Neural-network predictions for real and hypothetical materials:

Within ML-r2SCAN, Ba2MgC2O7 (space group P-421m, no. 113) is found to have a direction-averaged coefficient of linear thermal expansion (CLTE) at room temperature of 12 10⁻⁶/K. Within ML-r2SCAN, quasi-harmonic to first order, RaNaHf6Zr6O6 (space group Cmm2) is found to have a r²SCAN orientation-averaged coefficient of linear thermal expansion at room temperature of 8 10⁻⁶/K. Within ML-r2SCAN, quasi-harmonic to first order, samarium oxide fluoride (space group R-3m, no. 166) is found to have a r²SCAN orientation-averaged coefficient of linear thermal expansion at room temperature of 11 10⁻⁶/K. Within ML-r2SCAN+rVV10, MgCd3Te4 (space group P63mc, no. 186) is found to have a direction-averaged coefficient of linear thermal expansion (CLTE) at room temperature of 5 10⁻⁶/K. Within ML-r2SCAN, quasi-harmonic to first order, Zr3In3Si2Ir19Rh3 (space group Cc, no. 9) is found to have a r²SCAN orientation-averaged coefficient of linear thermal expansion at room temperature of 7 10⁻⁶/K. MnP3 (space group Pm-3m, no. 221) was studied in ML-r2SCAN, where its direction-averaged coefficient of linear thermal expansion (CLTE) at room temperature equals 10 10⁻⁶/K. Within ML-r2SCAN, quasi-harmonic to first order, Sr6Y2Cr4O15 (space group C2) is found to have a r²SCAN orientation-averaged coefficient of linear thermal expansion at room temperature of 10 10⁻⁶/K. Within ML-r2SCAN, Ho2Zr2O7 (space group Fd-3m) is found to have a direction-averaged coefficient of linear thermal expansion (CLTE) at room temperature of 12 10⁻⁶/K. Ba2Mg5Ta2In2O14 (space group Cm, no. 8) was studied in ML-r2SCAN, where its direction-averaged coefficient of linear thermal expansion (CLTE) at room temperature equals 9 10⁻⁶/K. Within ML-r2SCAN, quasi-harmonic to first order, Cu4Nb2O9 (space group P-3, no. 147) is found to have a r²SCAN orientation-averaged coefficient of linear thermal expansion at room temperature of 9 10⁻⁶/K. YIrCd2 (space group Cmcm, no. 63) was studied in ML-r2SCAN, where its direction-averaged coefficient of linear thermal expansion (CLTE) at room temperature equals 13 10⁻⁶/K. Na6ZnHgBi2 (space group Pbca, no. 61) was studied in ML-r2SCAN+rVV10, quasi-harmonic to first order, where its r²SCAN orientation-averaged coefficient of linear thermal expansion at room temperature equals 33 10⁻⁶/K. Within ML-r2SCAN+rVV10, quasi-harmonic to first order, Zn3HgS4 (space group I-42m, no. 121) is found to have a r²SCAN orientation-averaged coefficient of linear thermal expansion at room temperature of 7 10⁻⁶/K. dibarium titanate (space group I4/mmm, no. 139) was studied in ML-r2SCAN, where its direction-averaged coefficient of linear thermal expansion (CLTE) at room temperature equals 12 10⁻⁶/K. YNbC2 (space group R-3m, no. 166) was studied in ML-r2SCAN, quasi-harmonic to first order, where its r²SCAN orientation-averaged coefficient of linear thermal expansion at room temperature equals 8 10⁻⁶/K. Within ML-r2SCAN, BaZn2Ge2 (space group P4/nmm, no. 129) is found to have a direction-averaged coefficient of linear thermal expansion (CLTE) at room temperature of 18 10⁻⁶/K. Within ML-r2SCAN+rVV10, quasi-harmonic to first order, sodium metathioantimonite (space group P213, no. 198) is found to have a r²SCAN orientation-averaged coefficient of linear thermal expansion at room temperature of 28 10⁻⁶/K. Within ML-r2SCAN+rVV10, quasi-harmonic to first order, SrCa2YS4 (space group P2/m, no. 10) is found to have a r²SCAN orientation-averaged coefficient of linear thermal expansion at room temperature of 12 10⁻⁶/K. Within ML-r2SCAN, Al4ZnAgAs3Se3 (space group R3m) is found to have a direction-averaged coefficient of linear thermal expansion (CLTE) at room temperature of 6 10⁻⁶/K. barium aluminum oxide (space group P63, no. 173) was studied in ML-r2SCAN, where its direction-averaged coefficient of linear thermal expansion (CLTE) at room temperature equals 6 10⁻⁶/K. K2Ca4USi4O16 (space group P-1, no. 2) was studied in ML-r2SCAN, where its direction-averaged coefficient of linear thermal expansion (CLTE) at room temperature equals 11 10⁻⁶/K. Fe2IrSi (space group Amm2, no. 38) was studied in ML-r2SCAN, quasi-harmonic to first order, where its r²SCAN orientation-averaged coefficient of linear thermal expansion at room temperature equals 10 10⁻⁶/K. Within ML-r2SCAN, quasi-harmonic to first order, Li6CaO4 (space group Pmmn, no. 59) is found to have a r²SCAN orientation-averaged coefficient of linear thermal expansion at room temperature of 18 10⁻⁶/K. HfMo2O8 (space group C2/c) was studied in ML-r2SCAN, where its direction-averaged coefficient of linear thermal expansion (CLTE) at room temperature equals 6 10⁻⁶/K.